| compound | symmetry | system | theory | remark | result |
|---|---|---|---|---|---|
| bismuth in ruthenium at 550 K | - | - | ML-r2SCAN meta-GGA | - | ΔG_seg (bulk → GB) -1.06 eV |
| MgZn4Se5 | Cmc21 | Zn vacancy, in the growth that favours it most | ML-r²SCAN+rVV10 with HSE06 band edges | further charges may be stable | ΔHf (EF = E_VBM + Eg/2) 1.24 eV |
| amorphous In42Si24Sn20Ga14 oxide | - | - | ML-r²SCAN+rVV10 | a learned potential made the glass | energy of formation -2.10 eV/atom |
| Ca(001) on SiO2(101) (α-cristobalite structure) | - | - | ML-r²SCAN+rVV10 | this method failed a lab check | interface separation energy 0.40 J/m² |
| cubic BaSnO3(110) with a cubic AlP(110) overlayer | - | - | ML-r²SCAN+rVV10 | this method failed a lab check | work of separation per unit area 1.93 J/m² |
| Si31.7Ca2.4O65.9 glass | - | - | ML-r²SCAN with HSE06's shift | a learned potential made the glass; this method failed a lab check | estimated E_Tauc 7.36 eV |
| ordered La2Br2.5Cl0.5 | C2/m | neutral Cl vacancy (VCl), Cl-rich chemical potentials | ML-r²SCAN+rVV10 | - | E_f 4.23 eV |
| TmCuIn | P-62m | - | ML-r2SCAN meta-GGA | 4f levels left out | estimated energy gap 0.00 eV |
| Li2BaSiS4 | Pc | - | ML-r²SCAN+rVV10 | - | isotope-pure κph at T = 300 K, averaged over directions (BTE, r2SCAN) 1.24 W/mK |
| ScCu3Ga2 | P63/mmc | - | ML-r2SCAN meta-GGA | - | bulk modulus K 116 GPa |
| Mo7TeBr16Cl8 | Cm | - | ML-r²SCAN+U+rVV10 | - | mh* 8.8 m_0 |
| BaZrN2 | P4/nmm | Zr vacancy (VZr) | ML-HSE06 hybrid DFT | further charges may be stable | transition level ε(0/+) measured from the VBM 1.01 eV |
| AgCuRuO4 | Imma | - | ML-r2SCAN meta-GGA | - | bulk modulus K 138 GPa |
| Dy3NiIr2ZnIn2 | Amm2 | - | ML-r2SCAN meta-GGA | - | bulk modulus K 111 GPa |
| monoclinic Zn2V2O7(110) with a cubic BaMoO3(111) overlayer | - | - | ML-r²SCAN+rVV10 | this method failed a lab check | work of separation per unit area 2.68 J/m² |
| GaN with an a-YNbO4 overlayer | - | - | ML-r²SCAN with hybrid band edges | a learned potential made the glass; this method failed a lab check | ΔEc (YNbO4 relative to GaN) 1.09 eV |
| Li6Mn2ON2S | Pc | - | ML-HSE06 hybrid DFT | - | estimated energy gap 2.08 eV |
| Na4AlFe3O12 | C2/m | - | ML-r²SCAN+rVV10 | - | bulk modulus K 96 GPa |
| amorphous Sb70In16Ge8Si6 oxide | - | - | ML-r2SCAN meta-GGA | a learned potential made the glass | static dielectric constant 13.8 |
| a-ZrO2–Lu3In interface | - | - | ML-r2SCAN meta-GGA | a learned potential made the glass; this method failed a lab check | effective work function 3.58 eV |
| Fe3CoSb | R-3m | (01-12) slab | ML-r2SCAN meta-GGA | - | surface energy 1.31 J/m² |
| a-SiO2–GaPb interface | - | - | ML-r2SCAN meta-GGA | a learned potential made the glass | ideal work of separation with unrelaxed surfaces 0.05 J/m² |
| Th4SiBi3 | P2/c | - | ML-r2SCAN meta-GGA | - | estimated energy gap 0.00 eV |
| La2YMg3 | P4/mmm | - | ML-r2SCAN meta-GGA | - | Drude plasma energy ħΩ_p 2.87 eV |
| amorphous Si67Al19Y14 oxide | - | - | an ML model of a learned potential | - | mass density ρm 2.68 g/cc |
| monolayer ZrNCl on TaN(110) | - | - | ML-r²SCAN+rVV10 with HSE06 band edges | this method failed a lab check | Schottky barrier Φn -0.21 eV |
| YBiSc2(BO3)4 | P-1 | temperature: 300 | ML-r²SCAN+rVV10 | - | isotope-pure κph at T = 300 K, averaged over directions (BTE, r2SCAN) 3.7 W/mK |
| Nb18.2Zr12.1O69.7 glass | - | - | ML-r²SCAN with HSE06's shift | a learned potential made the glass; this method failed a lab check | estimated E_Tauc 4.27 eV |
| SrZn3O4 | Cm | (11-1) slab | an ML model of the study of adsorption in HSE06+D4 (starting from r²SCAN's structures) | - | adsorption energy E_ads of CO calculated using HSE06 with the D4 dispersion correction -0.83 eV |
| C4H10ClBrO3 | P21 | - | ML-r²SCAN+rVV10 | - | electron effective mass 3.8 m_0 |
| Fr2LiNiP3H8 | I-4 | - | ML-r2SCAN meta-GGA | - | bulk modulus K 12.1 GPa |
| Li4MnCr3O8 | C2/m | neutral O vacancy (VO), O-rich chemical potentials | ML-r²SCAN+U | - | E_f 4.82 eV |